At the ML-HSE06 with spin–orbit coupling level, GaAs/Al0.875Ga0.125As0.8125P0.1875 on GaAs(001) (remark: this method failed a lab check) shows a valence band offset ΔE_v (positive if lower in the second layer) of 0.6 eV.
According to ML-DFT-r2SCAN, WC-type zirconium monotelluride (21-31) has an adsorption energy E_ads of H at the r2SCAN level of -1.0 eV.
At the ML-r2SCAN+rVV10 level, CsK4AgP2 in P63/mmc shows a formation energy of -0.4 eV atom⁻¹.
At the ML-DFT-r2SCAN level, Pt2In5 (110) in P4/mbm shows a surface formation energy of 0.8 J/m^2.
At the ML-r2SCAN with HSE06's shift level, amorphous Sb37Si19Te15Se29 (remark: a learned potential made the glass; this method failed a lab check) shows a predicted Tauc bandgap E_g of 0.8 eV.
According to ML-DFT-r2SCAN, Fe and P on each other's sites in FeP in Pnma (charge: 0) has a defect formation energy E_form of a closely spaced antisite pair of 4.7 eV.
At the ML-r2SCAN+rVV10 level, amorphous 56SnO2-28SiO2-16ZnO (mol%) (remark: a learned potential made the glass) shows a Young's modulus E of 99 GPa.
According to ML-r2SCAN+rVV10, amorphous Sn66W14Hf11Si9 oxide (remark: a learned potential made the glass) has a mass density (ρ) of 6.5 g/cm³.
According to ML-DFT-r2SCAN, B3S3Cl3 in P63/m has a formation energy of -0.8 eV atom⁻¹.
At the ML-r2SCAN+rVV10 with HSE06 band edges level, rhombohedral CaCO3(0001) contacted by cubic NiAl(110) (remark: this method failed a lab check) shows a Φ_Bn of 3.5 eV.
According to ML-DFT-r2SCAN, LaSc(BO3)2 in P-1 has a static relative permittivity of 15.
According to ML-r2SCAN+U, Ba7CaCr8F40 in P1 (300 K) has a lattice thermal conductivity without isotope scattering of 1.0 W/m·K.
According to ML-DFT-r2SCAN, crystalline HfNbC2/amorphous HfSiO4, with 7 interfacial O atoms per nm² (remark: a learned potential made the glass) has an unrelaxed W_sep of 1.6 J/m^2.
According to ML-DFT-r2SCAN, a single Re ↔ Ge site swap in ReGe in P213 (charge: 0) has a defect formation energy E_form of a closely spaced antisite pair of 2.5 eV.
At the ML-r2SCAN+U level, TlInO(SrO3) in Pnma shows a formation energy of -1.9 eV atom⁻¹.
At the ML-r2SCAN+U level, LiCoPO4 in R-3 shows an average electron effective mass of 29 m₀.
At the ML-r2SCAN with HSE06's shift level, amorphous 63.3Al2O3-20.2Y2O3-16.5SrO (mol%) (remark: a learned potential made the glass; this method failed a lab check) shows a predicted Tauc bandgap E_g of 5.7 eV.
At the ML-r2SCAN+rVV10 with HSE06 band edges level, Pnma Co2Si(001) on C2/c Ta2O5(100), fit 2 (remark: this method failed a lab check) shows a Φ_Bn of 0.7 eV.
At the ML-DFT-HSE06 level, BaSrPtO4 in P212121 shows an optical dielectric constant of 4.5.
At the ML-r2SCAN+U level, HfTi4V6O16 in R-3m shows a static relative permittivity of 18.
At the ML-DFT-r2SCAN level, Zr3Co2Li in Cmmm shows an ω_p of 2.9 eV.
At the ML-r2SCAN with HSE06's shift level, amorphous 69.3TiO2-27.5B2O3-3.3Ta2O5 (mol%) (remark: a learned potential made the glass; this method failed a lab check) shows a predicted Tauc bandgap E_g of 4.2 eV.
According to ML-r2SCAN+rVV10, C8H12F6N4O6S2Zn in P-1 has a hole effective mass m_h* of 14 m₀.
At the ML-DFT-HSE06 level, N vacancy in C15H18N4 in P-1 (remark: further charges may be stable) shows an acceptor level (0/−) above E_v of 2.8 eV.
At the ML-DFT-r2SCAN level, LiHf2N3 in Pnma shows a formation energy of -1.7 eV atom⁻¹.
According to ML-HSE06 with spin–orbit coupling, ZnSe/Al0.75In0.25As, (001) orientation, at the in-plane lattice constant of GaAs (remark: this method failed a lab check) has a valence band offset ΔE_v (positive if lower in the second layer) of -0.7 eV.
According to ML-r2SCAN with HSE06 band edges, O vacancy in Ca2W3O8 in P63mc (in the growth that favours it most) (remark: further charges may be stable) has a formation energy ΔE_f with the Fermi level at the center of the bandgap of 2.1 eV.
According to ML-r2SCAN+rVV10, Cu2MgZrTe3S in Cm has a hole effective mass m_h* of 0.6 m₀.
At the ML-r2SCAN+rVV10 level, a neutral Ga vacancy (V_{Ga}) in BGaAs2 in I-42d (in the gallium-rich limit) shows a ΔE_f of 3.4 eV.
According to ML-r2SCAN+rVV10 with HSE06 band edges, the X1-La2SiO5(010)/TiO2(100) [P42/mnm] heterojunction, fit 2 has a valence band offset ΔE_v (positive if lower in the substrate) of 0.2 eV.
At the ML-r2SCAN+U level, Ba2CoTeO6 in C2/m shows a formation energy of -2.2 eV atom⁻¹.
According to ML-DFT-HSE06, P on Si's site in Si3N4 in Fd-3m (remark: further charges may be stable) has a donor level (+/0) above E_v of 4.5 eV.